Estimates from a network trained on simulations for real and hypothetical materials (not calculations):

Within ML-r2SCAN shifted to the HSE06 gap, N₃NbSr₂ in #36 is found to have a birefringence at a wavelength of 589 nm of 0.082.